Rb2SnTe4 (Pnma, #62)
functional: ML-r²SCAN
hydrostatic bulk modulus: 16 GPa

Br2ClDyFe6Gd2O12 (C2/c, #15)
functional: ML-r²SCAN
hole polaron binding: 181 meV

As14BeCa8Rh15 (P6_3mc, #186)
functional: ML-r²SCAN
Debye temperature of the mean phonon frequency: 328 K

LiMg4CoF12 (P21)
functional: ML-r²SCAN
elastic constant (C44): 55.1 GPa